A fitted model's guesses.

compound  space group  method  slope of E_g versus pressure [meV/GPa]
CsMn4TlF10  Imma  ML-r²SCAN  -11